Surrogate-model predictions

We ran ML-estimated DFT-HSE06 on the Cu–Cu complex (Cu(i)–Cu(i)) in monoclinic HfO2 (P21/c) and found that its binding energy (positive if they attract) (Cu_i(+2) + Cu_i(+2) → Cu_i–Cu_i(+4)) is -0.65 eV.
We ran ML-predicted DFT-HSE06 on Sn on Al's site next to interstitial Co in alpha-Al2O3 (R-3c) (remark: shallow levels aren't counted) and found that its transition level above valence band (-1/-2) is 7.43 eV.